Within ML-r2SCAN+D3, melt-quenched amorphous As₂₉Ge₁₅Ga₁₃S₄₃ (remark: a learned potential made the glass) is found to have a formation energy per atom of -0.25 eV per atom.
Within an ML model of a dielectric-dependent hybrid + SOC, AgTaO3/KNb0.75Sb0.25O3 on PbTiO3(001) (remark: this method failed a lab check) is found to have a conduction band discontinuity ΔE_c (positive if higher in KNb₀.₇₅Sb₀.₂₅O₃) of -0.79 eV.
Ag2AlLuO4 in P-3m1 was studied in ML-r2SCAN+U, where its bulk elastic modulus equals 139 GPa.
NbAs₂ (niobium diarsenide) in Cmc2₁ was studied in ML-r2SCAN, where its bulk resistivity at room temperature equals 55 μΩ-cm.